Estimated by a model fitted to DFT

1. zinc-blende InP, nearest-neighbour pair of the Al_In substitutional defect and one Ga atom in place of a host In atom: ML-HSE06 Fermi-level-dependent binding energy at the valence band's top -0.04 eV
2. diamond cubic Si (Fd-3m), 1NN complex of interstitial Li with N on the Si sublattice: ML-HSE06 E_B (neutral) 1.45 eV